These calculated values have been blurred a little, so none is exact

approximate HSE06 hybrid DFT run on tetragonal SrTiO3 (I4/mcm), Al on Ti's site next to a vacancy of O (remark: sensitive to the host's soft mode; the perfect host can distort, which the reference lacks) finished: double donor level (+1/+2) above Ev = 0.47 eV
approximate HSE06 hybrid DFT run on HfZrO4 (Pc), La on Hf's site next to interstitial H, an ordered alloy finished: donor level (0/+1) above Ev = 0.71 eV
approximate HSE06 hybrid DFT run on HfSiO4 (I41/amd), vacancy of O next to interstitial H finished: double acceptor level (-2/-1) above Ev = 5.79 eV
approximate HSE06 hybrid DFT run on anatase TiO2 (I41/amd), Y on Ti's site next to Y on Ti's site (remark: the host may rearrange around Y_Ti–Y_Ti(+2); the host may rearrange around Y_Ti–Y_Ti(+1)) finished: double donor level (+1/+2) above Ev = 0.49 eV
approximate HSE06 hybrid DFT run on monoclinic Ga₂O₃, (S_O + Va_Ga) complex (remark: S_O–v_Ga can rearrange into a lower defect) finished: acceptor level (-1/0) above Ev = 3.09 eV
approximate HSE06 hybrid DFT run on 4H-SiC, (S_C + S_C) complex (remark: S_C–S_C(+4) may not be converged) finished: transition level (+3/+4) above Ev = 1.44 eV
approximate HSE06 hybrid DFT run on alpha-GaN, Cd_Ga finished: acceptor level (-1/0) above Ev = 0.07 eV
approximate HSE06 hybrid DFT run on corundum (Al₂O₃), (Mg_Al + N_O) complex (remark: Mg_Al–N_O(-2) is lower with its parts further apart) finished: double acceptor level (-2/-1) above Ev = 4.03 eV
approximate HSE06 hybrid DFT run on polar orthorhombic HfO₂ (No. 29), (La_Hf + Sc_Hf) complex (remark: the host may rearrange around La_Hf–Sc_Hf(+1); the host may rearrange around La_Hf–Sc_Hf(0)) finished: donor level (0/+1) above Ev = 0.55 eV
approximate HSE06 hybrid DFT run on diamond cubic Si (Fd-3m), Pt on Si's site next to interstitial Si (remark: Pt_Si–Si_i(+1) has rearranged away from the named sites; Pt_Si–Si_i(0) has rearranged away from the named sites) finished: donor level (0/+1) above Ev = -0.46 eV
approximate HSE06 hybrid DFT run on cubic diamond (C), (Cᵢ + Hᵢ) complex finished: donor level (0/+1) above Ev = 0.98 eV
approximate HSE06 hybrid DFT run on cubic Y₂O₃ (No. 206), (Hf_Y + Oᵢ) complex finished: double acceptor level (-2/-1) above Ev = 5.32 eV